Surrogate-model predictions

formula	functional	remark	work of interfacial separation [J/m2]
Fd-3m HfMo2(100) on Pnma Ni2Ge(100)	surrogate r²SCAN+rVV10	-	4.4
RuP2(101)/InAs(100) stack	surrogate r²SCAN+rVV10	-	2.2
Ni3Si(110)/PtAl(110) stack	surrogate r²SCAN+rVV10	-	4.3
Fm-3m LaTe(100) on Immm K2PtS2(001)	surrogate r²SCAN+rVV10	this method failed a lab check: work of separation	0.3
La2O2S(0001)/SrMg2Sb2(0001) stack	surrogate r²SCAN+rVV10	-	0.9
LiGa(111)/NiS(02-21) stack	surrogate r²SCAN+rVV10	-	1.5
Ag(110)/Sc2O3(110) stack	surrogate r²SCAN+rVV10	this method failed a lab check: work of separation	0.9
Pm-3m TbZn(110) on Pnnm Ti2Se(100)	surrogate r²SCAN+rVV10	-	2.7
R-3m KLaO2(10-14) on P-3m1 SrZn2As2(0001)	surrogate r²SCAN+rVV10	-	0.8
Ti3O(10-10)/Pb(100) stack	surrogate r²SCAN+rVV10	-	2.3
F-43m SiC(110) on R-3m RbLuS2(10-14)	surrogate r²SCAN+rVV10	-	1.3
B6O(10-11)/AgCl(100) stack	surrogate r²SCAN+rVV10	-	1.6
Ti6O(0001)/Ti3O(0001) stack	surrogate r²SCAN+rVV10	-	4.7
WSi2(001)/LaSn3(111) stack	surrogate r²SCAN+rVV10	-	1.9
Ta2B(001)/LiI(110) stack	surrogate r²SCAN+rVV10	this method failed a lab check: work of separation	0.8
Y5Si3(0001)/cubic BN(111)A stack	surrogate r²SCAN+rVV10	this method failed a lab check: work of separation	2.6